Estimated by a model fitted to DFT

Task: estimate the ML-predicted HSE06 result for a nearest-neighbor pair of a V_Si vacancy and substitutional tin on the silicon sublattice in α-quartz SiO2 (remark: shallow levels aren't counted).
Answer: transition level below conduction band (-1/-2) 2.83 eV

Task: estimate the ML-estimated HSE06 result for the nearest-neighbour pair of interstitial N and a single S vacancy in 2H-MoS2 in P63/mmc.
Answer: binding energy of the pair in charge state 0 2.09 eV

Q: What does estimated r2SCAN give for the -1 state of C-site I with an adjacent C vacancy in SiC in P63mc (4H)?
A: The migration energy is 4.38 eV.

Q: What does ML-HSE06 give for the In_Y-V_Y complex in cubic Y2O3 in Ia-3 (remark: shallow levels aren't counted)?
A: The ε(+1/0) referenced to the valence band edge is 1.01 eV.

Task: estimate the ML-predicted HSE06 result for the 1NN complex of F at an interstitial site with interstitial Co in diamond cubic Si (remark: shallow levels aren't counted).
Answer: E(+2/0) − E_VBM 0.26 eV

Task: estimate the ML-estimated HSE06 result for Te at a site normally held by N and a single Na interstitial on neighbouring sites in alpha-GaN.
Answer: fixed-charge binding energy for Te_N(+1) + Na_i(+1) → Te_N–Na_i(+2) -0.2 eV

Q: What does ML-predicted HSE06 give for one Re atom in place of a host Hf atom paired with Al occupying one Hf site at nearest-neighbour distance in HfO2 in Pca21 (remark: shallow levels aren't counted)?
A: The thermodynamic charge transition level (+2/+1) from the valence band is 2.5 eV.

Task: estimate the ML-predicted HSE06 result for S_int^+2 in C in Fd-3m (diamond-cubic).
Answer: migration barrier 2.48 eV

Q: What does estimated HSE06 give for Si substituting O and migrating via a O vacancy with charge -2 in Al2O3 (θ-phase)?
A: The long-range migration barrier is 4.41 eV.

Task: estimate the ML-predicted HSE06 result for Ru(Ge) diffusing via V(Ge) carrying total charge -1 in germanium.
Answer: migration energy 1.1 eV

Task: estimate the ML-HSE06 result for Se in interstitial configuration in the 0 charge state in BeO in P63mc (wurtzite).
Answer: long-range migration barrier 1.48 eV

Q: What does estimated r2SCAN give for Bi_int in the +3 charge state in wurtzite ZnO?
A: The long-range migration barrier is 1.2 eV.

Q: What does estimated HSE06 give for Fe on La's site next to Nb on La's site in hexagonal La2O3 in P-3m1?
A: The binding energy (positive if they attract) (Fe_La(-3) + Nb_La(-1) → Fe_La–Nb_La(-4)) is 0.23 eV.

Q: What does surrogate HSE06 give for a nearest-neighbor pair of titanium substituting for gallium and aluminum at a gallium site in zinc-blende GaAs in F-43m?
A: The binding energy with pair and constituents neutral is -0.01 eV.

Task: estimate the surrogate HSE06 result for the Fe_Ti-Mn_i pair in anatase TiO2 in I41/amd.
Answer: neutral complex dissociation energy 2.33 eV

Q: What does ML-predicted HSE06 give for Pt interstitial carrying total charge +1 in GeO2 (α-quartz)?
A: The kinetic barrier to long-range diffusion is 0.75 eV.

Task: estimate the ML-predicted HSE06 result for one Al atom in place of a host Si atom as a nearest neighbour of Ge on the Si sublattice in orthorhombic Si2N2O (remark: shallow levels aren't counted).
Answer: -1/-3 thermodynamic level (from VBM) 5.84 eV

Q: What does ML-HSE06 give for the 1NN complex of F on the N sublattice with Al occupying one B site in h-BN in P63/mmc (remark: shallow levels aren't counted)?
A: The ε(-1/-2) referenced to the valence band edge is 5.38 eV.

Q: What does ML-HSE06 give for the 1NN complex of substitutional B on the Ga site with one Re atom in place of a host Ga atom in zinc-blende GaP?
A: The binding energy with the Fermi level at the conduction band's bottom is 0.07 eV.

Task: estimate the surrogate HSE06 result for Si substituting Te and migrating via a Te vacancy in the +2 charge state in ZnTe (zinc-blende).
Answer: migration enthalpy 1.38 eV

Task: estimate the ML-HSE06 result for an extra, interstitial nitrogen atom beside germanium substituting for zirconium in monoclinic ZrO2.
Answer: charge-conserving binding energy for Ge_Zr(0) + N_i(+1) → Ge_Zr–N_i(+1) 0.96 eV

Task: estimate the surrogate HSE06 result for Fe on In's site next to Mg on Zn's site in crystalline InGaZnO4, with Ga and Zn ordered in rows (remark: shallow levels aren't counted).
Answer: charge transition level (0/-1) below the conduction band minimum 0.39 eV

Task: estimate the ML-HSE06 result for interstitial gallium beside a Ga_O substitution in β-Ga2O3 (remark: shallow levels aren't counted).
Answer: transition level above valence band (+8/+6) 0.89 eV

Task: estimate the ML-estimated HSE06 result for the Co_i defect adjacent to the Nb_Ca substitutional defect in fluorite CaF2 (remark: shallow levels aren't counted).
Answer: transition level for -2/-3 relative to the VBM 9.4 eV